Within ML-HSE06, OsInBi (space group R-3m) is found to have an estimated band gap Eg of 0.00 eV.
Within ML-r2SCAN, V2BNi (space group P21/m) is found to have an estimated band gap Eg of 0.00 eV.
Rb11Cd3ReH24 (space group P-6m2) was studied in ML-HSE06, where its electronic contribution to the dielectric constant equals 2.75.
Zr2Ni on H-terminated diamond(110) was studied in ML-r²SCAN with HSE06 band edges (remark: this method failed a lab check), where its Ec − EF at the interface equals 4.49 eV.
Within ML-r2SCAN, a neutral Rh vacancy (V_{Rh}) in RhW7S16 (space group Amm2) (Rh-rich limit) is found to have a ΔEf of 2.31 eV.
Within ML-r²SCAN with HSE06's shift, a-Ge0.7W0.3O2.3 (remark: a learned potential made the glass; this method failed a lab check) is found to have an estimated Tauc bandgap Eg of 4.46 eV.
CsIr3O6 (space group P-31m) was studied in ML-r2SCAN, where its estimated band gap Eg equals 0.00 eV.
K2Al2Y2O3NCl5 (space group C2/m) was studied in ML-HSEsol, where its ΔEf equals -2.58 eV atom⁻¹.
a-Si0.83Ta0.17O2.08 was studied in ML-HSE06 (remark: a learned potential made the glass), where its estimated bandgap with tail states equals 5.60 eV.
Zr3BN2 (space group Cmcm) was studied in ML-r²SCAN, quasi-harmonic to first order, where its r²SCAN orientation-averaged coefficient of linear thermal expansion at 300 K equals 6.4 ppm/°C.
Within ML-r2SCAN, a neutral Bi vacancy in BiSr2O2(PO4) (space group Cmcm) (Bi-rich) is found to have a ΔEf of 6.34 eV.
C6H7ClCoN2O3 (space group P21/c) was studied in ML-r²SCAN+rVV10, where its estimated band gap Eg equals 1.61 eV.
the In0.3125Ga0.6875As0.6875Sb0.3125/In0.6875Ga0.3125As0.9375Sb0.0625 interface on InP(001) was studied in ML-HSE06 + spin-orbit coupling (remark: this method failed a lab check), where its barrier height for electrons going from In0.3125Ga0.6875As0.6875Sb0.3125 to In0.6875Ga0.3125As0.9375Sb0.0625 equals -0.30 eV.
Within ML-HSE06 + spin-orbit coupling, the GaAs0.5Sb0.5/Ge interface on GaAs(110) (remark: this method failed a lab check) is found to have a barrier height for electrons going from GaAs0.5Sb0.5 to Ge of -0.01 eV.
ScZn4PSe2S8 (space group Cmcm) (at 300 K) was studied in ML-r²SCAN+rVV10, where its lattice thermal conductivity κl in the absence of isotopic disorder equals 2.97 W/m-K.
Within ML-r²SCAN+rVV10, the Cu(110)/PdSe2 monolayer junction is found to have an unrelaxed separation energy per unit area of 1.90 J/m².
Within ML-r²SCAN with HSE06 band edges, Se-site F (F_{Se}) in HgRh2Se4 (space group Fd-3m) (under the most favorable growth conditions for the defect) (remark: further charges may be stable) is found to have a defect formation energy with EF halfway between the VBM and CBM of 0.92 eV.
Within ML-r²SCAN with HSE06's shift, a-La0.14Se0.36S0.5 (remark: a learned potential made the glass; this method failed a lab check) is found to have an estimated Tauc bandgap Eg of 1.81 eV.
YAl2IrRh (space group R-3m) was studied in ML-r2SCAN, where its electrical resistivity at 300 K equals 15.3 micro-ohm cm.
Within ML-r2SCAN, the a-SiO2/a-HfO2 interface with PoO_x interlayer (remark: a learned potential made the glass; this method failed a lab check; the HfO2 is largely crystalline) is found to have a shift in threshold voltage of -0.844 V.
Within ML-r²SCAN+D3, a-As0.29Sb0.06Se0.18S0.47 (remark: a learned potential made the glass) is found to have an energy of formation of -0.05 eV atom⁻¹.
ScIr on Si(110), with segregated Be was studied in ML-r2SCAN, where its interfacial energy equals 0.46 J/m².
Within ML-HSE06, a Mg interstitial (Mg_{i}) in Lu2MgGe2RuO10 (space group Cmce) (remark: further charges may be stable) is found to have a (+/0) level relative to the valence band maximum of 2.25 eV.
Se-site Br (Br_{Se}) in TeSe2 (space group R-3m) (under the most favorable growth conditions for the defect) was studied in ML-r²SCAN+rVV10 with HSE06 band edges (remark: further charges may be stable), where its defect formation energy with EF halfway between the VBM and CBM equals 0.33 eV.
Within ML-r2SCAN, La2MgMn2PdAu4 (space group R3m) is found to have a bulk elastic modulus of 85 GPa.
Within ML-HSE06+D3, CdSb4Te7 (space group P-3m1) is found to have an estimated band gap Eg of 0.24 eV.
Within ML-r2SCAN, Ti3MoN4 (space group P4/mmm) is found to have a ΔEf of -1.50 eV atom⁻¹.
Within ML-r2SCAN, Ba2Ru2InSb4 (space group P-1) is found to have an estimated band gap Eg of 0.00 eV.
Se on Br's site in AcBrF2 (space group Cmcm) was studied in ML-r²SCAN with HSE06 band edges (remark: further charges may be stable), where its (+/0) level relative to the valence band maximum equals 1.46 eV.
the Tc(10-11)/Al4CO4(110) interface, coincidence cell 2 was studied in ML-r²SCAN+rVV10 with HSE06 band edges (remark: this method failed a lab check), where its Ec − EF at the interface equals 2.45 eV.
Within ML-r²SCAN+rVV10 with HSE06 band edges, TlBr(110)/K2Pt(110), coincidence cell 3 is found to have a barrier height for holes going from TlBr to K2Pt of -0.96 eV.
A neutral Ga vacancy (V_{Ga}) in Sc2MgGa3 (space group Fmmm) (Ga-rich limit) was studied in ML-r2SCAN, where its ΔEf equals 1.68 eV.